Estimates, from a fitted model

# ML-estimated thermal conductivity [W m⁻¹ K⁻¹]
YAgSe₂ is 1.00
La₃Al₅Se₁₂ is 1.12
Cd₈Sn₃Ge is 22.6
KZn₀.₇₅Mg₀.₂₅Sb is 1.62
Zr₀.₈₅Nb₀.₁₅N₆.₂ is 3.86
NaPrSe₂ is 2.26
BaPt13 is 29.0
TlAlTe2 is 0.61
La₆Zn₃Co₆MoO₂₄ is 2.05
Yb3La5O12 is 3.01
Ba₅In₂Sb₆ is 0.84
Sm₃Fe₅O₁₂ is 4.81
Cu3YS3 is 1.33
CaGa₁.₉₂Sn₀.₀₈S₄ is 1.84
LiY₀.₉₉Er₀.₀₁F₄ is 5.6
RbCa₀.₉₈Tm₀.₀₂Cl₃ is 1.45
In₂SiP₂ (P6₃/mmc) is 5.2
Sr₃AlCu₆Sb₇ is 13.3
Nb3Co2Sb7 is 6.5
Mg₁.₂Zn₀.₈Si is 7.0
SrCuSn is 20.5
Y₄CaO₇ is 3.04
MnAlInSe₄ is 1.81
Sm2Ta2O7Cl2 is 2.00